Estimated by a model fitted to DFT

P6/mmm YGa2(11-20) on Fm-3m ZrB12(110) | surrogate r2SCAN+rVV10 | work of separation 2.9 J/m²
Pnma Nb2C(100) on Pnma CaH2(001) | surrogate r2SCAN+rVV10 (remark: this method failed a lab check: work of separation) | work of separation 1.8 J/m²
Fm-3m LaMg3(110) on P6/mmm NbB2(10-11) | surrogate r2SCAN+rVV10 | work of separation 2.6 J/m²
Al(100)/Er(101̄1) | surrogate r2SCAN+rVV10 | work of separation 2.7 J/m²
Pnnm RuAs2(010) on Fddd Ag2SeO4(001) | surrogate r2SCAN+rVV10 | work of separation 1.5 J/m²
CdTe(110)/Gd₃BiO₃(100) | surrogate r2SCAN+rVV10 | work of separation 0.5 J/m²
LuIr₂(110)/CeO₂(110) | surrogate r2SCAN+rVV10 (remark: this method failed a lab check: work of separation) | work of separation 2.3 J/m²
WSi₂(101)/SnSb₂Te₄(0001) | surrogate r2SCAN+rVV10 (remark: this method failed a lab check: work of separation) | work of separation 0.7 J/m²